Machine-learning estimates, not calculations

monoclinic HfO2, Fe_Hf substitution paired with titanium replacing a hafnium atom | ML-HSE06 (remark: shallow levels aren't counted) | transition level above valence band (+2/+1) 0.22 eV